Estimates for ideal, clean interfaces

Crystal	Functional	Remark	Separation work [J/m^2]
orthorhombic NiSi(011) on top of fcc Rh(100)	ML-r²SCAN+rVV10	-	4.8
orthorhombic V₃B₄(001) on top of cubic LaTe(100)	ML-r²SCAN+rVV10	-	2.22
hexagonal Sc₅Si₃(101̄0) on top of columbite CaNb₂O₆(100)	ML-r²SCAN+rVV10	this method failed a lab check: work of separation	1.64
cubic CoCr₂O₄(110) on top of orthorhombic LaYO₃(001)	ML-r²SCAN+rVV10	-	2.58